Machine-learning estimates, not calculations

When a ScGe(010)/MoN(10-11) stack is calculated with surrogate r²SCAN+rVV10, the work of separation is 2.6 J/m².
When a NiB(111)/InGaP2(001) [zincblende (100)] stack is calculated with surrogate r²SCAN+rVV10 (remark: this method failed a lab check: work of separation), the work of separation is 1.3 J/m².
We ran surrogate r²SCAN+rVV10 on I-42d ZnGeP2(100) on Cmc21 Ge2ON2(110) and found that its work of separation is 1.9 J/m².
When Pm-3m BaMoO3(110) on Pmmm KAuO2(010) is calculated with surrogate r²SCAN+rVV10 (remark: this method failed a lab check: work of separation), the work of separation is 0.3 J/m².
We ran surrogate r²SCAN+rVV10 on a LaBi(100)/ZnTe(110) stack (remark: this method failed a lab check: work of separation) and found that its work of separation is 0.5 J/m².
When P63/mmc NiSb(10-10) on Fm-3m CaS(100) is calculated with surrogate r²SCAN+rVV10 (remark: this method failed a lab check: work of separation), the work of separation is 0.4 J/m².
When a Nb2Se3(10-1)/CsCl(110) stack is calculated with surrogate r²SCAN+rVV10 (remark: this method failed a lab check: work of separation), the work of separation is 0.4 J/m².
When a RhTe(10-10)/PbI2(0001) stack is calculated with surrogate r²SCAN+rVV10 (remark: this method failed a lab check: work of separation), the work of separation is 0.2 J/m².